# Neural-network predictions for possibly hypothetical materials

formula & theory & remark & formation energy per atom (E_form) [eV/atom] \\
\hline
non-crystalline P0.72Y0.17Sn0.11O2.275 & ML-r2SCAN+rVV10 & a learned potential made the glass & -2.54 \\
amorphous Al55N26W19 at 2.096 g/cm³ & ML-r2SCAN+rVV10 & a learned potential made the glass & -0.40 \\